Formula  Space group  System  Method  Defect formation enthalpy ΔHf [eV]
NaBaTaReO6  F-43m  neutral Na vacancy, Na-rich  ML-r²SCAN  1.90
tetragonal Ga2Sc2C3  I422, #97  neutral Ga-site vacancy, Ga-rich regime  ML-r²SCAN  1.94
hexagonal AgZr2O  P6_3/mmc, #194  neutral O-site vacancy, O-rich regime  ML-r²SCAN  5.84
Fe(OH)2  P-3m1  neutral Fe vacancy, Fe-rich  ML-r2SCAN+rVV10  1.14
monoclinic ordered Ba3Br1.8Cl1.2N  C2/m, #12  neutral Ba-site vacancy, Ba-rich regime  ML-r2SCAN+rVV10  3.37
monoclinic Cu2NO4F  C2/c, #15  neutral O-site vacancy, O-rich regime  ML-r²SCAN  1.35
rhombohedral NbNp2CoBa4O12  R-3m, #166  neutral O-site vacancy, O-rich regime  ML-r²SCAN  5.33
monoclinic Sb2SeS2  C2/m, #12  neutral Sb-site vacancy, Sb-rich regime  ML-r2SCAN+rVV10  2.26
ZnGa2S4  I-4  neutral S vacancy, S-rich  ML-r²SCAN  2.98
tetragonal Al4MgLa5  P4/mmm, #123  neutral Mg-site vacancy, Mg-rich regime  ML-r²SCAN  0.87
Ba8Mo8O23  I4/mmm  neutral O vacancy, O-rich  ML-r²SCAN  5.16
orthorhombic KSbWS6  Imma, #74  neutral S-site vacancy, S-rich regime  ML-HSE06  0.48
tetragonal MgSr2N2  I4/mmm, #139  neutral N-site vacancy, N-rich regime  ML-r²SCAN  1.79
hexagonal Ta3SiB4  P-6m2, #187  neutral Si-site vacancy, Si-rich regime  ML-r²SCAN  0.20
monoclinic ZrZnAc2O6  P2_1/c, #14  neutral O-site vacancy, O-rich regime  ML-r²SCAN  6.01
cubic Zr3Cr  Pm-3m, #221  neutral Cr-site vacancy, Cr-rich regime  ML-r²SCAN  1.40
tetragonal ZrZn4N5  I4/m, #87  neutral N-site vacancy, N-rich regime  ML-r2SCAN+rVV10  -0.78
monoclinic NbTm2NdO7  C2/m, #12  neutral Nd-site vacancy, Nd-rich regime  ML-r²SCAN  13.22
cubic Hf15C12N4  I-43m, #217  neutral N-site vacancy, N-rich regime  ML-r²SCAN  3.22
gallogermanate iodide sodalite (Ga3Na4Ge3O12I)  -  neutral O-site vacancy, O-rich regime  ML-r²SCAN  3.85
triclinic Mo4La2O15  P-1, #2  neutral Mo-site vacancy, Mo-rich regime  ML-r²SCAN  10.99
BaAs2O6  P212121  neutral As vacancy, As-rich  ML-r²SCAN  8.02
orthorhombic AuPtPdY  Pmmm, #47  neutral Au-site vacancy, Au-rich regime  ML-r²SCAN  1.42
orthorhombic zinc silicon diarsenide  Pmc2_1, #26  neutral As-site vacancy, As-rich regime  ML-r2SCAN+rVV10  2.65
monoclinic V2ZrSe4  C2/m, #12  neutral Se-site vacancy, Se-rich regime  ML-r²SCAN  3.90
orthorhombic Co2Sr2Se5  Ima2, #46  neutral Sr-site vacancy, Sr-rich regime  ML-r2SCAN+U  5.38
Li2TmFe2SiOs2  Fm-3m  neutral Fe vacancy, Fe-rich  ML-r²SCAN  0.51
triclinic BeCuSi3As5  P1, #1  neutral As-site vacancy, As-rich regime  ML-r²SCAN  2.61
monoclinic DySr2SbO6  P2_1/c, #14  neutral O-site vacancy, O-rich regime  ML-r2SCAN+U  4.95
cubic TlNi7  Fm-3m, #225  neutral Ni-site vacancy, Ni-rich regime  ML-r²SCAN  0.58
Sr3P4  Fdd2  neutral P vacancy, P-rich  ML-r2SCAN+rVV10  1.82
tetragonal Ti2KAs2O  I4/mcm, #140  neutral O-site vacancy, O-rich regime  ML-r²SCAN  6.09